Rough figures, taken from calculations and perturbed at random

monoclinic HfO2, Sc on the Hf sublattice immediately neighbouring substitutional Si on the Hf site; approximate HSE06; thermodynamic charge transition level (-1/-2) from the valence band: 4.41 eV